Estimated by a model fitted to DFT

crystal, method, remark, work of separation [J/m²]
P6/mmm La10Si8O3 (10-10) on a Fm-3m ThP (100) substrate, estimated r²SCAN+rVV10, -, 1.43
P6/mmm NbB2(10-11) on P-31c Ti6O(0001), estimated r²SCAN+rVV10, -, 4.35
Cmcm ZrSi2(021) on Pm-3m LaPd3(110), estimated r²SCAN+rVV10, -, 3.29
Aea2 Si2CN4 (100) on an Immm K2PtS2 (001) substrate, estimated r²SCAN+rVV10, -, 0.38
P3121 IrGe4 (10-11) on a Cmcm Sr2Ta2O7 (010) substrate, estimated r²SCAN+rVV10, this method failed a lab check: work of separation, 0.54
Fd-3m TiW(100) [bcc (100)] on Fm-3m LaP(100), estimated r²SCAN+rVV10, this method failed a lab check: work of separation, 2.71
R-3c Ni3C(11-23) on Fdd2 Ag2O3(010), estimated r²SCAN+rVV10, this method failed a lab check: work of separation, 4.56
interface between Na (110) and Zr-terminated ZrB2 (0001), estimated r²SCAN+rVV10, "this method has passed no lab check, and failed one on pairs that react", 1.3